Surrogate-model predictions

α-Al2O3 (R-3c), Sn on Al's site next to interstitial H; ML-estimated HSE06 (remark: shallow levels aren't counted); charge-state transition level (0/+2) referenced to the VBM 4.45 eV
Si (Fd-3m), Zr migration by the interstitial mechanism, diamond-cubic, charge +4; surrogate HSE06; migration barrier 1.84 eV
zircon-type hafnium silicate, complex of tantalum replacing silicon and a hafnium vacancy; ML-estimated HSE06; binding energy (Fermi level at the valence band maximum, energy released on pairing) 0.05 eV
alpha-quartz SiO2 (P3221), Mg on Si's site next to interstitial C; ML-predicted HSE06; binding energy ($\mathrm{Mg_{Si}}$ (q = -2) + $\mathrm{C_{i}}$ (q = -2) -> ($\mathrm{Mg_{Si}}$-$\mathrm{C_{i}}$) (q = -4), energy released on pairing) -2.1 eV
3C-silicon carbide, complex of aluminum replacing silicon and chlorine replacing carbon; surrogate HSE06; binding energy (neutral pair from neutral constituents, energy released on pairing) 3.36 eV
monoclinic ZrO2 (P21/c), Ga on Zr's site next to interstitial O; estimated HSE06; binding energy (Fermi level at the conduction band minimum, energy released on pairing) 0.01 eV
ordered Hf$_{0.5}$Zr$_{0.5}$O$_2$ (Pc, no. 7), complex of nitrogen replacing oxygen and yttrium replacing zirconium, an ordered alloy; ML-predicted HSE06 (remark: shallow levels aren't counted); charge-state transition level (+2/+3) referenced to the VBM 1.31 eV
HfO2 (Pca21), vacancy of Hf next to interstitial O; estimated HSE06; binding energy ($\mathrm{V_{Hf}}$ (q = 0) + $\mathrm{O_{i}}$ (q = +2) -> ($\mathrm{V_{Hf}}$-$\mathrm{O_{i}}$) (q = +2), energy released on pairing) 2.52 eV
ceria (CeO$_2$) (Fm$\bar{3}$m, no. 225), complex of a beryllium interstitial defect and a native cerium interstitial; estimated HSE06; binding energy ($\mathrm{Be_{i}}$ (q = 0) + $\mathrm{Ce_{i}}$ (q = +2) -> ($\mathrm{Be_{i}}$-$\mathrm{Ce_{i}}$) (q = +2), energy released on pairing) 0.63 eV
B1 magnesium oxide, complex of calcium replacing magnesium and gallium replacing magnesium; ML-predicted HSE06 (remark: shallow levels aren't counted); charge-state transition level (-1/+1) referenced to the VBM 5.63 eV
IGZO (P2/m, no. 10), complex of magnesium replacing zinc and antimony replacing zinc, an ordered alloy; ML-HSE06; binding energy ($\mathrm{Mg_{Zn}}$ (q = 0) + $\mathrm{Sb_{Zn}}$ (q = +3) -> ($\mathrm{Mg_{Zn}}$-$\mathrm{Sb_{Zn}}$) (q = +3), energy released on pairing) 0.02 eV
wurtzite aluminum nitride (P6$_3$mc, no. 186), complex of bromine replacing nitrogen and lanthanum replacing aluminum; estimated HSE06; binding energy (Fermi level at the conduction band minimum, energy released on pairing) 0.51 eV
zinc-blende indium phosphide (F$\bar{4}$3m, no. 216), complex of a hydrogen interstitial defect and a sodium interstitial defect; ML-HSE06; binding energy (neutral pair from neutral constituents, energy released on pairing) 0.74 eV
alpha-quartz germanium dioxide (P3$_1$21, no. 152), complex of hafnium replacing germanium and zirconium replacing germanium; ML-estimated HSE06; binding energy ($\mathrm{Hf_{Ge}}$ (q = 0) + $\mathrm{Zr_{Ge}}$ (q = 0) -> ($\mathrm{Hf_{Ge}}$-$\mathrm{Zr_{Ge}}$) (q = 0), energy released on pairing) 0.01 eV
rutile tin dioxide (P4$_2$/mnm, no. 136), complex of a beryllium interstitial defect and a hydrogen interstitial defect; ML-HSE06; binding energy ($\mathrm{Be_{i}}$ (q = +2) + $\mathrm{H_{i}}$ (q = +1) + 2 e⁻ -> ($\mathrm{Be_{i}}$-$\mathrm{H_{i}}$) (q = +1), energy released on pairing) -0.26 eV
zinc-blende Si$_{0.5}$Ge$_{0.5}$ (F$\bar{4}$3m, no. 216), complex of phosphorus replacing germanium and a manganese interstitial defect, an ordered alloy; ML-HSE06; binding energy ($\mathrm{P_{Ge}}$ (q = +1) + $\mathrm{Mn_{i}}$ (q = 0) -> ($\mathrm{P_{Ge}}$-$\mathrm{Mn_{i}}$) (q = +1), energy released on pairing) 0.17 eV